Rough figures, taken from calculations and perturbed at random.

We consider S for Ge in the film (site 8, with 9 Ti as neighbours) at a contact of amorphous Ti0.62(Si,Ge)0.38 on Si0.5Ge0.5, sample 3, for which the approximate r2SCAN (VASP, relaxed, datasets: semicore) change in electron barrier height (ΔΦB,n) is about 0.0 eV.
The migration energy (Em) for three-dimensional transport for Pt migration by the interstitial mechanism in SiC (F-43m, 3C, charge 0), according to approximate HSE06, is 2.75 eV.
For the complex binding energy for V_O (q = +2) + V_O (q = +2) ⇌ (V_O–V_O) (q = +4) (positive if bound) for a vacancy of O next to a vacancy of O in α-quartz GeO2 (P3121) (remark: v_O–v_O(+4) may not be converged), the approximate HSE06 value is about -0.19 eV.
For the Ir (111)–CaO (001) interface, the electron barrier height expected from approximate r2SCAN+rVV10 with HSE06 band edges is 3.2 eV.
With the approximate HSE06 functional, the metastable (0/-1) CTL above the VBM for F on O's site next to Mg on Ti's site in anatase TiO2 (I41/amd) works out to about 1.2 eV.
With exchange and correlation described by approximate r2SCAN, the unrelaxed W_sep for a crystalline Mo3HfN4/a-ZrO2 stack, with 4.5 interfacial O atoms per nm² (remark: a learned potential made the glass) is 3.8 J/m^2.
Entry for Pb in place of Ge or Si at the interface of Si0.75Ge0.25 on Si(110) (1.19×10¹⁴ per cm²) (remark: the alloy is an ordered stand-in): approximate HSE06 energy to transfer the dopant from the Si0.75Ge0.25 interior to the interface = 0.0 eV.
